Predictions of a model fitted to DFT for possibly hypothetical materials (not calculations)

Compound; Space group; Theory; Interband contribution to ε2 at 0.75 eV
tetragonal Mn3Ni9Ga3Al; #123; ML-DFT-r2SCAN; 16.4
La2Ni2ZnGa3; Cmmm; ML-DFT-r2SCAN; 41.5
cubic ScMn4Ru; #216; ML-DFT-r2SCAN; 48.4
monoclinic Si2PdSb; #11; ML-DFT-r2SCAN; 25.2
NdPdSn; P-62m; ML-DFT-r2SCAN; 20.3
monoclinic Ce3Ir6PdO11; #14; ML-DFT-r2SCAN; 13.3
monoclinic HfTa5C5; #12; ML-DFT-r2SCAN; 37.3
BaMgGa4; P6/mmm; ML-DFT-r2SCAN; 35.5